Machine-learning estimates, not calculations

crystal & method & remark & result \\
\hline
Pm-3m YAg(110) on I4/mcm Hf2Si(101) & surrogate r2SCAN+rVV10 & - & ideal work of separation (W_sep) 2.56 J/m^2 \\
Cd(0001)/TiC(001) interface & surrogate r2SCAN+rVV10 & this method has passed no lab check, and failed one on pairs that react & separation work 1.27 J/m^2 \\
cubic ThP(100) deposited on cubic Nb(100) & surrogate r2SCAN+rVV10 & - & ideal work of separation (W_sep) 2.6 J/m^2 \\
P-6m2 MoC(10-10) on Fm-3m NiSi2(110) & surrogate r2SCAN+rVV10 & - & ideal work of separation (W_sep) 3.29 J/m^2 \\
Re(0001)/NbB(111) interface & surrogate r2SCAN+rVV10 & this method has passed no lab check, and failed one on pairs that react & separation work 5.1 J/m^2 \\
cubic NiAl(111) deposited on cubic ZrRu(111) & surrogate r2SCAN+rVV10 & - & ideal work of separation (W_sep) 4.15 J/m^2 \\
tetragonal Hf2Si(001) deposited on cubic NbRh3(111) & surrogate r2SCAN+rVV10 & - & ideal work of separation (W_sep) 4.92 J/m^2 \\
Cmcm V2B3(111) on P63/mmc Sm(0001) & surrogate r2SCAN+rVV10 & - & ideal work of separation (W_sep) 3.32 J/m^2 \\
trigonal HfTe2(0001) deposited on TiO2(101) [P4_2/mnm] & surrogate r2SCAN+rVV10 & this method failed a lab check: work of separation & ideal work of separation (W_sep) 0.3 J/m^2 \\
cubic Cu15Si4(110) deposited on cubic Pt(110) & surrogate r2SCAN+rVV10 & - & ideal work of separation (W_sep) 4.48 J/m^2 \\
Fm-3m LaSb(100) on Pnnm FeSe2(001) & surrogate r2SCAN+rVV10 & this method failed a lab check: work of separation & ideal work of separation (W_sep) 1.11 J/m^2 \\
orthorhombic Ga(100) deposited on trigonal La2O3(0001) & surrogate r2SCAN+rVV10 & this method failed a lab check: work of separation & ideal work of separation (W_sep) 0.68 J/m^2 \\
tetragonal IrO2(100) deposited on cubic Co3O4(110) & surrogate r2SCAN+rVV10 & this method failed a lab check: work of separation & ideal work of separation (W_sep) 2.46 J/m^2 \\
tetragonal ZnGeP2(110) deposited on rhombohedral Ga2O3(01-12) & surrogate r2SCAN+rVV10 & - & ideal work of separation (W_sep) 0.94 J/m^2 \\
P4/mcc NbTe4(100) on I4/m Ta4N5(100) & surrogate r2SCAN+rVV10 & - & ideal work of separation (W_sep) 1.42 J/m^2 \\
cubic VN(100) deposited on tetragonal Cu2ZnGeS4(001) & surrogate r2SCAN+rVV10 & this method failed a lab check: work of separation & ideal work of separation (W_sep) 0.81 J/m^2 \\